Estimates, from a fitted model

For each compound: ML-estimated refractive index; ML-estimated highest phonon frequency [wavenumbers]
KH₂SbSe₄ | 2.4 1300
CdBr₄NCl₃ | 2.0 830
Au₂AgI₄ | 2.6 190
H₇Sn₃N₆Cl | 1.9 3200
CsSr0.98Tm0.02I3 | 1.8 140
SnC2Br2N2 | 1.8 2100
HfSc₂O₅ | 2.0 770
CaCd₅Ge₃As₆P₂ | 3.6 350
I2O7 | 2.0 910
SrHf3Al2Ge2O14 | 1.9 930
O4SnV2 | 2.6 690
ordered Cs₁.₅K₁.₅AlF₆ | 1.4 590
ZnH₄Pb₂(NO₂)₂ | 2.0 2700
SrNiAg2IF5 | 1.7 480
RbAg2Fe3As4ClO14 | 1.8 910
Y0.95Gd0.05VO4 | 2.0 890